Q: What does ML-HSE06 with spin–orbit coupling give for the In₀.₁₂₅Ga₀.₈₇₅As₀.₄₃₇₅P₀.₅₆₂₅/AlSb₀.₃₇₅As₀.₆₂₅ heterojunction on a (001) GaSb substrate (remark: this method failed a lab check)?
A: The barrier height for electrons going from In₀.₁₂₅Ga₀.₈₇₅As₀.₄₃₇₅P₀.₅₆₂₅ to AlAs₀.₆₂₅Sb₀.₃₇₅ is 0.61 eV.

Task: estimate the ML-HSE06 with spin–orbit coupling result for the Zn₀.₈₇₅Hg₀.₁₂₅Se/GaP heterojunction on a (001) AlP₀.₅₆₂₅Sb₀.₄₃₇₅ substrate (remark: this method failed a lab check).
Answer: barrier height for electrons going from Hg₀.₁₂₅Zn₀.₈₇₅Se to GaP 0.11 eV

Q: What does ML-HSE06 with spin–orbit coupling give for the Hg₀.₃₁₂₅Cd₀.₂₅Mg₀.₄₃₇₅S/Mg₀.₅₆₂₅Cd₀.₄₃₇₅S heterojunction on a (001) GaAs substrate (remark: this method failed a lab check)?
A: The barrier height for electrons going from Hg₀.₃₁₂₅Cd₀.₂₅Mg₀.₄₃₇₅S to Cd₀.₄₃₇₅Mg₀.₅₆₂₅S is 0.66 eV.

Q: What does ML-HSE06 with spin–orbit coupling give for the Zn₀.₂₅Cd₀.₇₅S₀.₅Te₀.₅/InP heterojunction on a (001) InP substrate (remark: this method failed a lab check)?
A: The barrier height for electrons going from Zn₀.₂₅Cd₀.₇₅S₀.₅Te₀.₅ to InP is -0.11 eV.

Task: estimate the ML-HSE06 with spin–orbit coupling result for In0.0625Al0.0625Ga0.875As0.625P0.3125Sb0.0625/Ge on Si0.1875Ge0.8125(001) (remark: this method failed a lab check).
Answer: barrier height for electrons going from In₀.₀₆₂₅Al₀.₀₆₂₅Ga₀.₈₇₅As₀.₆₂₅P₀.₃₁₂₅Sb₀.₀₆₂₅ to Ge -0.08 eV

Q: What does ML-HSE06 with spin–orbit coupling give for the Ga₀.₄₃₇₅Al₀.₅₆₂₅As/In₀.₂₅Al₀.₂₅Ga₀.₅As₀.₈₁₂₅Sb₀.₁₈₇₅ heterojunction on a (001) GaAs substrate (remark: this method failed a lab check)?
A: The barrier height for electrons going from Al₀.₅₆₂₅Ga₀.₄₃₇₅As to In₀.₂₅Al₀.₂₅Ga₀.₅As₀.₈₁₂₅Sb₀.₁₈₇₅ is -0.27 eV.

Q: What does ML-HSE06 with spin–orbit coupling give for In0.1875Ga0.8125As0.25Sb0.75/In0.875Al0.125As on GaSb(001) (remark: this method failed a lab check)?
A: The barrier height for electrons going from In₀.₁₈₇₅Ga₀.₈₁₂₅As₀.₂₅Sb₀.₇₅ to In₀.₈₇₅Al₀.₁₂₅As is -0.38 eV.

Task: estimate the ML-HSE06 with spin–orbit coupling result for the Al₀.₁₂₅In₀.₈₇₅As/Al₀.₃₁₂₅In₀.₆₈₇₅As heterojunction on a (110) InAs₀.₈₁₂₅P₀.₁₈₇₅ substrate (remark: this method failed a lab check).
Answer: barrier height for electrons going from In₀.₈₇₅Al₀.₁₂₅As to In₀.₆₈₇₅Al₀.₃₁₂₅As 0.17 eV

Task: estimate the ML-HSE06 with spin–orbit coupling result for Zn0.125Cd0.875Se/ZnSe on Ge(001) (remark: this method failed a lab check).
Answer: barrier height for electrons going from Zn₀.₁₂₅Cd₀.₈₇₅Se to ZnSe 0.76 eV

Q: What does ML-HSE06 with spin–orbit coupling give for the AlSb₀.₁₂₅As₀.₈₇₅/Al₀.₈₁₂₅In₀.₁₈₇₅P heterojunction on a (110) In₀.₂₅Ga₀.₇₅As substrate (remark: this method failed a lab check)?
A: The barrier height for electrons going from AlAs₀.₈₇₅Sb₀.₁₂₅ to In₀.₁₈₇₅Al₀.₈₁₂₅P is -0.20 eV.

Task: estimate the ML-HSE06 with spin–orbit coupling result for the Hg₀.₀₆₂₅Cd₀.₉₃₇₅S₀.₇₅Te₀.₂₅/GaSb heterojunction on a (001) GaSb substrate (remark: this method failed a lab check).
Answer: barrier height for electrons going from Hg₀.₀₆₂₅Cd₀.₉₃₇₅S₀.₇₅Te₀.₂₅ to GaSb 0.56 eV

Q: What does ML-HSE06 with spin–orbit coupling give for the AlP₀.₂₅As₀.₇₅/In₀.₈₁₂₅Ga₀.₁₈₇₅As₀.₆₈₇₅P₀.₃₁₂₅ heterojunction on a (001) In₀.₁₂₅Ga₀.₈₇₅P substrate (remark: this method failed a lab check)?
A: The barrier height for electrons going from AlAs₀.₇₅P₀.₂₅ to In₀.₈₁₂₅Ga₀.₁₈₇₅As₀.₆₈₇₅P₀.₃₁₂₅ is -0.23 eV.

Task: estimate the ML-HSE06 with spin–orbit coupling result for the Ge/Ge₀.₈₄₃₇₅Si₀.₁₅₆₂₅ heterojunction on a (001) Si₀.₃₁₂₅Ge₀.₆₈₇₅ substrate (remark: this method failed a lab check).
Answer: barrier height for electrons going from Ge to Si₀.₁₅₆₂₅Ge₀.₈₄₃₇₅ 0.01 eV

Task: estimate the ML-HSE06 with spin–orbit coupling result for the Ga₀.₅In₀.₅As/AlSb₀.₆₈₇₅As₀.₃₁₂₅ heterojunction on a (001) Al₀.₅₆₂₅Ga₀.₄₃₇₅P substrate (remark: this method failed a lab check).
Answer: barrier height for electrons going from In₀.₅Ga₀.₅As to AlAs₀.₃₁₂₅Sb₀.₆₈₇₅ -0.04 eV

Task: estimate the ML-HSE06 with spin–orbit coupling result for the Mg₀.₅Hg₀.₅S/Ge heterojunction on a (110) Ge substrate (remark: this method failed a lab check).
Answer: barrier height for electrons going from Hg₀.₅Mg₀.₅S to Ge 0.47 eV

Q: What does ML-HSE06 with spin–orbit coupling give for AlAs0.5Sb0.5/Al0.0625Ga0.9375Sb on GaSb(001) (remark: this method failed a lab check)?
A: The barrier height for electrons going from AlAs₀.₅Sb₀.₅ to Al₀.₀₆₂₅Ga₀.₉₃₇₅Sb is -0.06 eV.

Task: estimate the ML-HSE06 with spin–orbit coupling result for the Ga₀.₅₆₂₅In₀.₄₃₇₅P/AlSb₀.₀₆₂₅As₀.₉₃₇₅ heterojunction on a (001) GaAs substrate (remark: this method failed a lab check).
Answer: barrier height for electrons going from In₀.₄₃₇₅Ga₀.₅₆₂₅P to AlAs₀.₉₃₇₅Sb₀.₀₆₂₅ -0.10 eV

Task: estimate the ML-HSE06 with spin–orbit coupling result for the Ge/Ga₀.₃₇₅Al₀.₆₂₅As heterojunction on a (001) GaAs substrate (remark: this method failed a lab check).
Answer: barrier height for electrons going from Ge to Al₀.₆₂₅Ga₀.₃₇₅As 0.21 eV

Task: estimate the ML-HSE06 with spin–orbit coupling result for the Ga₀.₁₂₅Al₀.₈₇₅Sb/Al₀.₂₅In₀.₇₅As heterojunction on a (001) InP substrate (remark: this method failed a lab check).
Answer: barrier height for electrons going from Al₀.₈₇₅Ga₀.₁₂₅Sb to In₀.₇₅Al₀.₂₅As -0.71 eV

Q: What does ML-HSE06 with spin–orbit coupling give for the In₀.₃₁₂₅Ga₀.₆₈₇₅As₀.₃₁₂₅Sb₀.₆₈₇₅/Ga₀.₆₂₅Al₀.₃₇₅Sb heterojunction on a (001) AlAs₀.₃₇₅Sb₀.₆₂₅ substrate (remark: this method failed a lab check)?
A: The barrier height for electrons going from In₀.₃₁₂₅Ga₀.₆₈₇₅As₀.₃₁₂₅Sb₀.₆₈₇₅ to Al₀.₃₇₅Ga₀.₆₂₅Sb is 0.62 eV.

Task: estimate the ML-HSE06 with spin–orbit coupling result for the Ga₀.₅Al₀.₅As/Al₀.₁₂₅In₀.₈₇₅P heterojunction on a (001) In₀.₄₃₇₅Ga₀.₅₆₂₅P substrate (remark: this method failed a lab check).
Answer: barrier height for electrons going from Al₀.₅Ga₀.₅As to In₀.₈₇₅Al₀.₁₂₅P -0.36 eV

Task: estimate the ML-HSE06 with spin–orbit coupling result for the Ga₀.₇₅In₀.₂₅As/Al₀.₆₈₇₅In₀.₃₁₂₅As heterojunction on a (001) Al₀.₈₁₂₅Ga₀.₁₈₇₅As substrate (remark: this method failed a lab check).
Answer: barrier height for electrons going from In₀.₂₅Ga₀.₇₅As to In₀.₃₁₂₅Al₀.₆₈₇₅As 0.49 eV

Q: What does ML-HSE06 with spin–orbit coupling give for the InP/In₀.₃₁₂₅Al₀.₆₈₇₅As₀.₈₁₂₅Sb₀.₁₈₇₅ heterojunction on a (001) InP substrate (remark: this method failed a lab check)?
A: The barrier height for electrons going from InP to In₀.₃₁₂₅Al₀.₆₈₇₅As₀.₈₁₂₅Sb₀.₁₈₇₅ is 0.51 eV.

Q: What does ML-HSE06 with spin–orbit coupling give for the In₀.₅Ga₀.₅P₀.₈₇₅Sb₀.₁₂₅/Mg₀.₁₂₅Cd₀.₈₇₅S₀.₂₅Se₀.₇₅ heterojunction on a (110) Zn₀.₂₅Mg₀.₇₅Se substrate (remark: this method failed a lab check)?
A: The barrier height for electrons going from In₀.₅Ga₀.₅P₀.₈₇₅Sb₀.₁₂₅ to Mg₀.₁₂₅Cd₀.₈₇₅S₀.₂₅Se₀.₇₅ is -0.20 eV.